| formula | symmetry | system | method | migration barrier [eV] |
|---|---|---|---|---|
| Al3BC3 | P6_3cm | B vacancy diffusion, path: the easiest | ML-HSE06 on a learned potential's paths | 1.89 |
| U3O8(OH)2 | P-1 | H vacancy diffusion, ion charge: 1, path: the easiest | ML-r2SCAN on a learned potential's paths | 1.24 |